Estimated by a model fitted to DFT

tetragonal Mo3B2(201)/cubic Sc3InN(110) interface by ML-estimated r2SCAN+rVV10 → work of separation W_sep 3.1 J/m^2
orthorhombic YGe3(001)/hexagonal Ti(0001) interface by ML-estimated r2SCAN+rVV10 → work of separation W_sep 3.4 J/m^2
Ir(111) on CoSi2(110) (fluorite structure) by ML-estimated r2SCAN+rVV10 (remark: this method has passed no lab check, and failed one on pairs that react) → work of separation W_sep 4.5 J/m^2
I-42m Cu2CdSnS4(001) on P63/mmc InGaO3(0001) by ML-estimated r2SCAN+rVV10 → work of separation W_sep 0.4 J/m^2
monoclinic ZrTe3(10-1)/CsCl-type PrHg(110) interface by ML-estimated r2SCAN+rVV10 → work of separation W_sep 1.7 J/m^2
hexagonal SrAg5(11-21)/orthorhombic RuB2(001) interface by ML-estimated r2SCAN+rVV10 → work of separation W_sep 2.5 J/m^2
hexagonal CuS(0001)/cubic BN(110) interface by ML-estimated r2SCAN+rVV10 (remark: this method failed a lab check: work of separation) → work of separation W_sep 0.9 J/m^2
orthorhombic FeSe2(101)/cubic TiNiSn(110) interface by ML-estimated r2SCAN+rVV10 → work of separation W_sep 2.4 J/m^2
Ga(010) on NbB(010) (CrB structure) by ML-estimated r2SCAN+rVV10 (remark: this method has passed no lab check, and failed one on pairs that react) → work of separation W_sep 3.4 J/m^2
CaCu5-type YCo5(10-10)/cubic NiAl(110) interface by ML-estimated r2SCAN+rVV10 → work of separation W_sep 3.8 J/m^2
interface between CoAl(110) and YSi(111) (CrB structure) by ML-estimated r2SCAN+rVV10 (remark: this method has passed no lab check, and failed one on pairs that react) → work of separation W_sep 2.7 J/m^2
hexagonal ScB2(0001)/orthorhombic CrB(021) interface by ML-estimated r2SCAN+rVV10 → work of separation W_sep 6.7 J/m^2
tetragonal Sr3Ti2O7(001)/cubic BaF2(110) interface by ML-estimated r2SCAN+rVV10 → work of separation W_sep 0.5 J/m^2
α2-Ti3Al(10-10)/MAX-phase Ti2AlN(10-10) interface by ML-estimated r2SCAN+rVV10 → work of separation W_sep 3 J/m^2
P4/mbm Mo3B2(100) on Pmmn CuTe(001) by ML-estimated r2SCAN+rVV10 → work of separation W_sep 2.1 J/m^2
γ′-Cu3Al(100)/face-centered cubic Ni(110) interface by ML-estimated r2SCAN+rVV10 → work of separation W_sep 3.7 J/m^2
hexagonal Li3As(10-11)/trigonal B2O3(01-11) interface by ML-estimated r2SCAN+rVV10 → work of separation W_sep 1 J/m^2
rock-salt InTe(110)/cubic CaTe(100) interface by ML-estimated r2SCAN+rVV10 (remark: this method failed a lab check: work of separation) → work of separation W_sep 0.4 J/m^2
MAX-phase Ti2AlN(0001)/tetragonal V3B2(100) interface by ML-estimated r2SCAN+rVV10 → work of separation W_sep 5.4 J/m^2
cubic TaN(100)/δ-ZnCl2(100) interface by ML-estimated r2SCAN+rVV10 (remark: this method failed a lab check: work of separation) → work of separation W_sep 1.1 J/m^2
CsCl-type PrCd(100)/cubic Si(100) interface by ML-estimated r2SCAN+rVV10 (remark: this method failed a lab check: work of separation) → work of separation W_sep 3.7 J/m^2
cubic FeNi3(110)/cubic PbSe(110) interface by ML-estimated r2SCAN+rVV10 (remark: this method failed a lab check: work of separation) → work of separation W_sep 1.8 J/m^2
orthorhombic PtF4(010)/hexagonal GaN(10-10) interface by ML-estimated r2SCAN+rVV10 → work of separation W_sep 1.4 J/m^2
interface between Na(110) and NaCl(001) (rock salt structure) by ML-estimated r2SCAN+rVV10 (remark: this method failed a lab check: a work of adhesion's change between two substrates) → work of separation W_sep 0.2 J/m^2